Machine-learning estimates, not calculations

beta-Ga2O3 [C2/m], Mo at a Ga site beside In at a Ga site by ML-predicted HSE06 (remark: shallow levels aren't counted) => ε(+3/+2) − E_V 1.31 eV
4H-SiC, complex of a vanadium substitutional on C and a Zn substitutional on Si by surrogate HSE (remark: shallow levels aren't counted) => transition level above valence band (0/-1) 1.36 eV